{"compound": "Ti8FeRh6", "space_group": "P4/mmm", "method": "ML-r2SCAN", "hydrostatic bulk modulus [GPa]": 186}
{"compound": "ZrAuAl", "space_group": "P-6m2", "method": "ML-r2SCAN", "hydrostatic bulk modulus [GPa]": 133}
{"compound": "Ba5(O2)(PO4)3", "space_group": "P63/m", "method": "ML-r2SCAN", "hydrostatic bulk modulus [GPa]": 66}
{"compound": "Cd3FeSn", "space_group": "Pm-3m", "method": "ML-r2SCAN", "hydrostatic bulk modulus [GPa]": 66}
{"compound": "MgMo3", "space_group": "Immm", "method": "ML-r2SCAN", "hydrostatic bulk modulus [GPa]": 166}
{"compound": "YbMgO3", "space_group": "P21/c", "method": "ML-r2SCAN+U", "hydrostatic bulk modulus [GPa]": 152}
{"compound": "Ba5Sr10In15Ir6Rh4", "space_group": "Cm", "method": "ML-r2SCAN", "hydrostatic bulk modulus [GPa]": 41}
{"compound": "Si3ON", "space_group": "I-4m2", "method": "ML-r2SCAN", "hydrostatic bulk modulus [GPa]": 115}